| Compound | Space group | System | Method | Remark | (+1/0) thermodynamic transition level above the valence band edge [eV] |
|---|---|---|---|---|---|
| MgHg3S4 | P-43m | aluminum incorporated on the magnesium sublattice (Al_Mg) | ML-r2SCAN+rVV10 with HSE06 band edges | further charges may be stable | 1.4 |
| Mg2SbN3 | Cmc21 | aluminum incorporated on the magnesium sublattice (Al_Mg) | ML-DFT-HSE06 | further charges may be stable | 2.7 |
| Sc2SeS2 | Immm | arsenic incorporated on the selenium sublattice (As_Se) | ML-r2SCAN with HSE06 band edges | further charges may be stable | 0.4 |
| β-Li3BN2 | - | cobalt incorporated on the lithium sublattice (Co_Li) | ML-DFT-HSE06 | further charges may be stable | 2.8 |
| Ga2O3 | R-3c | V on Ga's site | ML-DFT-HSE06 | further charges may be stable | 2.6 |
| Co2ZnSiTeSe3 | Cm | vanadium incorporated on the cobalt sublattice | ML-r2SCAN with HSE06 band edges | further charges may be stable | 0.9 |
| Cs3La2YO6 | C2/m | interstitial Li | ML-r2SCAN with HSE06 band edges | further charges may be stable | 4.1 |
| Li3SbO4 | P2/c | tin incorporated on the antimony sublattice (Sn_Sb) | ML-r2SCAN with HSE06 band edges | further charges may be stable | 0.7 |
| Ge4CO6 | F-43m | oxygen monovacancy (V_O) | ML-DFT-HSE06 | further charges may be stable | 1.9 |
| wakefieldite (YVO4) | - | hydrogen interstitial (H_i) | ML-DD-RSH-CAM | further charges may be stable | 3.4 |
| Ag2ZnSiSe4 | I-42m | silicon on the zinc site (Si_Zn) | ML-DFT-HSE06 | further charges may be stable | 0.7 |
| LaBi3O6 | P21 | oxygen on the lanthanum site (O_La) | ML-r2SCAN with HSE06 band edges | further charges may be stable | 0.8 |